Learned estimates of DFT results for known or invented materials (not simulated directly):

crystal	space group	case	method	remark	result
ZnGeN₂	I-42d	antimony-on-germanium substitution	ML-HSE06	further charges may be stable	(1+/0) CTL above the VBM 2.92 eV
Sr₃CaZr₄O₁₂	Pm	-	ML-PBE0	without LO-TO splitting	top zone-centre optical mode 790 cm-1
amorphous HfO₂/La₃Rh interface	-	-	ML-r2SCAN	a learned potential made the glass	rigid work of separation 2.99 J/m2
amorphous (HfO₂)₀.₅₁₅(Ga₂O₃)₀.₁₉₈(ZnO)₀.₂₈₇	-	-	ML-r2SCAN	a learned potential made the glass	εs 15.5